Machine-learning estimates, not calculations

Formula; Method; Work of separation [J/m²]
Pnnm FeAs2(010) on P-3m1 Ba3MgNb2O9(0001); ML-r2SCAN+rVV10; 0.63
NdPdBi(100)/AlF3(01-12) interface; ML-r2SCAN+rVV10; 0.84